1. Ba2LaPb2Bi4 [P3m1]: ML-r²SCAN+rVV10 predicted band gap 0.00 eV
2. C₁₃H₁₃BrCl₂O₂ [P2₁]: ML-r²SCAN+rVV10 hole eff. mass 9.4 mₑ